Learned estimates of DFT results for known or invented materials (not calculations)

crystal; symmetry; theory; remark; estimated band gap [eV]
NaSbTe₂; Fd3̄m; ML-DD-RSH-CAM with spin-orbit coupling; -; 1.08
Na3YPu2Se6; C2/m; ML-HSE06; -; 2.28
Tl₄Cu₃Ra₈N₅; Immm; ML-HSE06; -; 0.00
WNb₂In₂SrO₁₂; P1̄; ML-HSE06; -; 4.58
In2Ga2Se5; P-3m1; ML-HSE06; -; 0.32
Cs3KPb2Si2; P1; ML-HSE06; -; 1.29
V₈SrO₁₃; P4₂nm; ML-HSE06; -; 1.61
ZnBeTeSe; I4̄; ML-HSE06; -; 3.02
InRuVTi; F4̄3m; ML-HSE06; -; 0.28
Hf₃Cu₄O₈; R3̄m; ML-HSE06; -; 3.45
YSbS₄; I4₁/acd; ML-GW (G0W0 from r²SCAN); -; 2.47
LaEuNi₄Sb₃Pt; P4/mmm; ML-HSE06; -; 0.00
Mg₃Hf₃Li₈Se₁₃; P31m; ML-HSE06; -; 1.86
Ca₂SrN₂; P3̄m1; ML-HSE06; -; 2.53
Ca5LaSiSbN2; Pmmm; ML-HSE06; -; 0.06
Al₃PtSc₆; P2₁/m; ML-HSE06; -; 0.00
Ca₃C₃Te; P6̄m2; ML-HSE06; -; 1.52
BiNbMn₂P₄O₁₆; Cmmm; ML-HSE06; -; 2.24
BiAsO₃; P2₁/c; ML-GW (G0W0 from r²SCAN); -; 4.29
BiMn₃Sc₃O₁₂; P4₂/nmc; ML-DD-r²SCANH with spin-orbit coupling; -; 2.33
RuTi₆As₄; Cmcm; ML-HSE06; -; 0.00
Sn₃Cu₂Rb₂GeTe₄S₄; Ibam; ML-HSE06; -; 1.24
HfCuAgSe₃; Cmcm; ML-HSE06; -; 1.10
Bi₅Al₂Na₇; P2₁/m; ML-HSE06; -; 0.23
KNiInF6; P-1; ML-HSE06; -; 5.35
CuAg₂PI₄; I4̄2m; ML-HSEsol; -; 1.49
W₂O₅Te; Aem2; ML-DD-r²SCANH with spin-orbit coupling; -; 1.03
Mg₂Si₂PtSe₆; Pbca; ML-HSE06; -; 1.88
TiCr₄Se₈; P3̄m1; ML-HSE06; -; 0.00
In₁₃Ba₁₀Te₁₅As₁₃; Cc; ML-HSE06; -; 1.20
NdCsSiS₄; Pnma; ML-HSE06; 4f levels left out; 3.62
Mg₂OBr₂; P2₁/c; ML-HSE06; -; 5.10